CI2Zr2(11-22) (space group P-3c1) was studied in ML-r2SCAN+rVV10, where its E_vac − EF equals 3.90 eV.
CaHf2S6Sn (space group Pmc2_1) was studied in ML-r²SCAN, where its high-frequency dielectric constant ε∞ (r2SCAN) equals 8.2.
Ga4In2S9 (space group Cmc2_1) was studied in ML-HSE06, where its estimated bandgap energy equals 2.75 eV.
Within ML-r²SCAN, Cs2Cu7Sb2(11-22) (space group P321) is found to have an E_vac − EF of 2.96 eV.
a tetragonal InGaSb2(001) [zincblende (100)]/orthorhombic PtF4(010) junction, coincidence cell 2 was studied in ML-r2SCAN+rVV10 (remark: this method failed a lab check), where its separation work equals 2.59 J/m2.
Mo3Na2O10 (space group C2/c) was studied in ML-r2SCANh, where its static dielectric constant equals 8.3.
AlGa5OSnTa (space group Pmn2_1) was studied in ML-r²SCAN, where its shear modulus of elasticity equals 44.1 GPa.
Within ML-r²SCAN, Cd4O14PaTa3(010) (space group Fmm2) is found to have a specific surface energy of 1.13 J/m2.
Within ML-r²SCAN, LaNaRu2SnTm2 (space group P-6m2) is found to have a formation energy per atom of -0.40 eV/atom.
Bi3MnO7 (space group Pm) was studied in ML-r2SCAN+U (remark: without LO-TO splitting), where its highest Γ-point phonon frequency equals 658 cm-1.
the interface of ZnTe0.375S0.625 with Ge, coherently strained to (001)-oriented Ge was studied in ML-HSE06+SOC (remark: this method failed a lab check), where its band offset CBM(Ge) − CBM(ZnS0.625Te0.375) equals -0.19 eV.
Within ML-r2SCAN+rVV10, a two-layer Ta2I slab (remark: this method failed a lab check) is found to have an interfacial work of separation of 0.422 J/m2.
Within ML-r²SCAN, SbSn4(100) (space group C2/m) is found to have an oxygen adsorption energy calculated with the r²SCAN functional of 0.59 eV.
Within ML-r2SCAN+rVV10, ClP5Sr8 (space group P2_1) is found to have a bulk modulus B of 40.0 GPa.
RhTe2 (space group R-3m) was studied in ML-r²SCAN, where its estimated bandgap energy equals 0.00 eV.
Within ML-r²SCAN, Li2S2 (space group P4_2/mnm) is found to have a high-frequency dielectric constant ε∞ (r2SCAN) of 3.82.
Within ML-r2SCAN+rVV10, Fm-3m BaS(100) on I4/mmm K2HgO2(001) (remark: this method failed a lab check) is found to have a separation work of 0.39 J/m2.
AsGeIn2K (space group P3m1) (temperature: 300) was studied in ML-r2SCAN+rVV10, where its average lattice thermal conductivity κL at 300 K without isotope scattering (Boltzmann transport equation, r2SCAN) equals 3.3 W/m·K.
Al4CoCu2Lu2 (space group I4/mmm) was studied in ML-r²SCAN, where its bulk resistivity at room temperature equals 15.0 μΩ-cm.
AgBSe2 (space group C2/m) was studied in ML-HSE06, where its estimated bandgap energy equals 1.57 eV.
F3Ir (space group C2/m) (at 300 kelvin) was studied in ML-r²SCAN, where its lattice thermal conductivity κl in the absence of isotopic disorder equals 16.5 W/m·K.
Ag2S3Zr3 (space group P6_3/mmc) was studied in ML-r²SCAN, where its shear modulus of elasticity equals 34.0 GPa.
Within ML-HSE06, amorphous 54.9SiO2–30.9MgO–14.3Y2O3 (mol%) (remark: a learned potential made the glass) is found to have an estimated E_gap (incl. tail states) of 5.60 eV.
Within ML-r2SCAN+rVV10, AgBaO6PtTa(001) (space group Pnnm) is found to have an IP of 5.14 eV.